Surrogate-model predictions

## MgO, Nb–vacancy pair moving on the Mg sublattice, 2- charge state
estimated HSE results
migration barrier: 2.68 eV

## corundum Al2O3, migration of the I interstitial, 1+ charge state
ML-r²SCAN results
migration barrier: 1.61 eV

## CdTe, Zr–vacancy pair moving on the Cd sublattice, neutral charge state
ML-r²SCAN results
migration barrier: 1.29 eV

## ZnSe, migration of the Zr interstitial, 1+ charge state
estimated HSE results
migration barrier: 1.54 eV

## cuprite Cu2O, migration of the Pt interstitial, 2+ charge state
ML-r²SCAN results
migration barrier: 1.05 eV

## 3C-SiC, Cr–vacancy pair moving on the Si sublattice, 1+ charge state
ML-r²SCAN results
migration barrier: 5.91 eV

## Si, migration of the Ta interstitial, 1- charge state
estimated HSE results
migration barrier: 2.24 eV

## bixbyite In2O3, migration of the B interstitial, 1+ charge state
ML-predicted r²SCAN results
migration barrier: 1.76 eV

## β-Ga2O3, As–vacancy pair moving on the Ga sublattice, 1- charge state
surrogate r²SCAN results
migration barrier: 3.13 eV

## diamond-cubic C, Zn–vacancy pair moving on the C sublattice, 2- charge state
estimated r²SCAN results
migration barrier: 8.2 eV

## zircon-type HfSiO4, migration of the P interstitial, 1+ charge state
ML-r²SCAN results
migration barrier: 1.19 eV

## rutile GeO2, migration of the vanadium interstitial, 3+ charge state
surrogate HSE results
migration barrier: 1.19 eV

## GaAs, migration of the C interstitial, 1- charge state
estimated HSE results
migration barrier: 1.01 eV

## LiTaO3 (space group R3c), W migration by the interstitial mechanism, rhombohedral, charge +2
surrogate r²SCAN results
migration barrier: 1.99 eV

## zincblende BAs, C–vacancy pair moving on the B sublattice, neutral charge state
ML-predicted r²SCAN results
migration barrier: 3.59 eV

## monoclinic HfO2, migration of the Ru interstitial, 1+ charge state
ML-estimated HSE results
migration barrier: 3.18 eV

## tetragonal ZrO2, migration of the Sn interstitial, 4+ charge state
ML-estimated r²SCAN results
migration barrier: 2.63 eV

## rutile SnO2, migration of the Pt interstitial, 1+ charge state
ML-r²SCAN results
migration barrier: 0.65 eV

## orthorhombic YF3, migration of the Sb interstitial, 1- charge state
ML-predicted r²SCAN results
migration barrier: 0.61 eV

## ZrSiO4 (space group I41/amd), Sb migration by the interstitial mechanism, zircon-type, charge +3
ML-r²SCAN results
migration barrier: 1.47 eV

## bcc Ta, La–vacancy pair moving on the Ta sublattice
ML-estimated r²SCAN results
migration barrier: 1.29 eV

## AlN, migration of the Ti interstitial, 1+ charge state
surrogate HSE results
migration barrier: 1.94 eV

## TiSi2 (space group Fddd), Br migration by the vacancy mechanism, C54, on Ti's site, paired with a vacancy of Ti
ML-r²SCAN results
migration barrier: 3.84 eV

## orthorhombic NiSi, Ge–vacancy pair moving on the Ni sublattice
ML-estimated r²SCAN results
migration barrier: 2.35 eV